Estimates from a network trained on simulations for real and hypothetical materials (not simulated directly):

formula; symmetry; functional; CIELAB lightness L*
In₁₀Ga₂Sb₃Pt₅; P3̄m1, #164; ML-r2SCAN meta-GGA; 82.6
Bi₄NiZn₂₁Al₃Zr₇; P6/mmm, #191; ML-r2SCAN meta-GGA; 79.2
PdInAl₂Sr₃; P2₁/m, #11; ML-r2SCAN meta-GGA; 79.0
Bi₂MgSr; Cmcm, #63; ML-r2SCAN meta-GGA; 67.0
Li3Sc2Mo3Pd21; Immm; ML-r2SCAN meta-GGA; 83.3
SnFe₄Mn; F4̄3m, #216; ML-r2SCAN meta-GGA; 79.5
Pd₃PbSe₄; Cmmm, #65; ML-r²SCAN+rVV10; 75.8
Zn₅Pt₂La; Immm, #71; ML-r2SCAN meta-GGA; 86.1
AuCrAs₂; C2/m, #12; ML-r2SCAN meta-GGA; 76.5
Cr₃GaY₂; Pmm2, #25; ML-r2SCAN meta-GGA; 74.7
VGeTe3; C2/m; ML-r²SCAN+rVV10; 68.7
W₉Mo₆Nb₁₄Mn₈Sc₂; R3m, #160; ML-r2SCAN meta-GGA; 81.1